| Formula | Space group | Theory | Absorptive part of the interband relative permittivity at 1.5 eV |
|---|---|---|---|
| Mg5TiCo4 | P4/mmm | ML-DFT (r2SCAN) | 28 |
| AlV₂LaC | P4/mmm | ML-DFT (r2SCAN) | 24 |